CsPrP4O12 (space group P21), P and Cs on each other's sites, charge: 0 by ML-DFT (r2SCAN) => formation energy of a close antisite pair 6.74 eV
GaAsP (P fraction 0.375)/aluminum arsenide on Al0.75Ga0.25As(001) by ML-HSE06+SOC (remark: this method failed a lab check) => conduction-band edge of the second layer above that of the first layer -0.09 eV
PbSn3Br4F4 (space group Im-3, No. 204) by ML-hybrid DFT (HSE06) => electronic contribution to the dielectric constant 4.25
AuGa/diamond(001) metal-semiconductor junction by ML-r2SCAN with HSE06 band edges (remark: this method failed a lab check) => n-type barrier height 4.65 eV
Ccce AuSn4(010) on Pm-3m BaZrO3(110) by ML-r2SCAN+rVV10 with HSE06 band edges (remark: this method failed a lab check) => n-type barrier height 0.95 eV
CdAg2GeTe4 (space group I-42m, No. 121), (001) face, from the bulk band edges by ML-r2SCAN+rVV10 => IP 4.81 eV
MnTiAs (space group P-62m, No. 189), (30-31) face by an ML model of the study of adsorption in HSE06+D4 (starting from r2SCAN's structures) => HSE06-D4 adsorption energy of CO -2.31 eV
Fm-3m Na2S(111) on Fm-3m KBr(100) by ML-r2SCAN+rVV10 with HSE06 band edges => valence-band edge of the film above that of the substrate 1.58 eV
SrAu2SnS4 (space group C2221), As on S's site, in the growth that favours it most by ML-r2SCAN with HSE06 band edges (remark: further charges may be stable) => defect formation enthalpy with the Fermi energy at midgap 1.40 eV
Si:H glass (20 at.% H, density 2.819 g/cm³) by ML-r2SCAN+rVV10 (remark: a learned potential made the glass) => E 150 GPa
amorphous Ga12Si6S82 by ML-r2SCAN+D3 (remark: a learned potential made the glass) => energy of formation (E_form) -0.22 eV/atom
Pd5Fe4Ga (space group P4/mmm) by ML-DFT (r2SCAN) => estimated electronic band gap 0.00 eV
Zr3Ta6C8 (space group P-31m) by ML-DFT (r2SCAN) => formation energy per atom -0.85 eV/atom
K3Mg2Cl7 (space group I4/mmm) by ML-r2SCAN+rVV10 => low-frequency dielectric constant 8.8
GaCu2Sr2 (space group Immm, No. 71), (010) face by ML-DFT (r2SCAN) => workfunction 2.75 eV
Sm2Rb3SbS6 (space group C2/m, No. 12), (131) face by ML-DFT (r2SCAN) => γ_surf 0.33 J m⁻²